Learned estimates of DFT results for real and hypothetical materials (not simulated directly).

Crystal & Symmetry & Theory & Predicted energy band gap [eV] \\
\hline
CdGaAlTe4 & #82 & ML-hybrid DFT (HSE06) & 2.1 \\